Cs₂SnCl₆(110) on top of Ba₂CaWO₆(001) by ML-r2SCAN+rVV10 (remark: this method failed a lab check) -> work of separation 0.5 J/m^2
bilayer of Ta₃SiTe₆ by ML-r2SCAN+rVV10 (remark: this method failed a lab check) -> work of separation 0.36 J/m^2
GeS₂ [I4̄2d], sulfur-site phosphorus (P_{S}) by ML-HSE06 (remark: further charges may be stable) -> ε(1-/0) − Ev 1.9 eV
La₈AuBi₅ [I4̄] by ML-HSE06 -> predicted E_gap 0.0 eV
InAs0.125P0.875/Cd0.625Mg0.375S0.5Se0.5 on InP(110) by ML-HSE06+SOC (remark: this method failed a lab check) -> VBM of InAs₀.₁₂₅P₀.₈₇₅ relative to Cd₀.₆₂₅Mg₀.₃₇₅S₀.₅Se₀.₅ 1.0 eV
monoclinic CaGa₂O₄, gallium-site silicon (Si_{Ga}) by ML-HSE06 (remark: further charges may be stable) -> ε(0/1+) − Ev 5.0 eV
ML α-In₂Se₃ (octahedral In down)/Os(0001) interface by ML-r2SCAN+rVV10 with HSE06 band edges (remark: this method failed a lab check) -> Schottky barrier height for electrons -0.2 eV
GaNi₂Ge₂Pd [Pm], (201̄) surface by ML-r2SCAN -> adsorption energy E_ads of F at the r2SCAN level -0.8 eV
monolayer h-BN on 1T-TaS2 by ML-r2SCAN+rVV10 with HSE06 band edges (remark: this method failed a lab check) -> Schottky barrier height for electrons 3.9 eV
Pm-3n Nb3Sn(100) on Pca21 HfO2(100) by ML-r2SCAN+rVV10 with HSE06 band edges (remark: this method failed a lab check) -> Schottky barrier height for electrons 1.6 eV
Ba₄Sb₃AsO₁₄ [Cmmm] by ML-HSE06, on the structure from r2SCAN+rVV10 -> optical dielectric constant ε∞ calculated with HSE06 4.0
AlAs/In0.5Al0.1875Ga0.3125As on GaAs(001) by ML-HSE06+SOC (remark: this method failed a lab check) -> VBM of AlAs relative to In₀.₅Al₀.₁₈₇₅Ga₀.₃₁₂₅As -0.6 eV
bilayer GeS by ML-r2SCAN+rVV10 (remark: this method failed a lab check) -> work of separation 0.46 J/m^2
LiFeO₄ [P1̄] by ML-r2SCAN+U -> formation energy from the elements -1.1 eV per atom
AlZn₂ [P6₃/mmc] by ML-r2SCAN (remark: without LO-TO splitting) -> highest-frequency Γ mode without LO–TO splitting 285 cm⁻¹
Ra₃Eu₂Sc₁₀Co₅ [Imma] by ML-r2SCAN -> formation energy from the elements 0.0 eV per atom